Properties predicted by machine learning (not first-principles results).

1. AuCuGa2Se4 in No. 82: ML-r2SCAN predicted dE_g/d ln V -4.1 eV
2. S9Se3Tl4Y4 in No. 11: ML-r2SCAN predicted dE_g/d ln V 1.6 eV
3. Nb2In3Sn4O12 in Cm: ML-r2SCAN+U predicted dE_g/d ln V 1.8 eV
4. Ba3CaO9Sb2 in No. 164: ML-r2SCAN predicted dE_g/d ln V -8.8 eV
5. AuInO3 in No. 57: ML-r2SCAN predicted dE_g/d ln V -3.6 eV
6. Ba3Be2O12Pd2Sr3 in No. 2: ML-r2SCAN predicted dE_g/d ln V -0.7 eV
7. GeHf2Li4O10Th in No. 5: ML-r2SCAN predicted dE_g/d ln V -3.6 eV
8. MnO5ScTi in No. 36: ML-r2SCAN+U predicted dE_g/d ln V 1.1 eV
9. LaO6TaZn in No. 163: ML-r2SCAN+U predicted dE_g/d ln V -0.1 eV
10. BrGaIr in No. 31: ML-r2SCAN predicted dE_g/d ln V 0.6 eV
11. Ca3P2 in No. 206: ML-r2SCAN predicted dE_g/d ln V -0.1 eV
12. LaS6Y3 in No. 11: ML-r2SCAN predicted dE_g/d ln V 2.6 eV